Estimates, from a fitted model

ML-estimated melting point [K]:
Br$_{2}$Cl$_{5}$PbPdTl$_{3}$ is 620
La$_{2}$Pt$_{17}$ is 2100
KNSeZr is 1600
bromine chloride (BrCl) is 220
Cd$_{2}$Li$_{5}$ is 580
TcHO4 (I41/a) is 490
Br$_{9}$Cl$_{6}$Ga$_{3}$K$_{2}$Te is 500
Se$_{2}$SmTl is 1500